Machine-learning estimates for known or invented materials:

Within ML-r²SCAN, Ti₃Pd₄Si (space group No. 139) is found to have a C13 of 155 GPa.
Ti6LaCo5 (space group P-3m1) was studied in ML-r²SCAN, where its interband contribution to ε2 at 1 eV equals 31.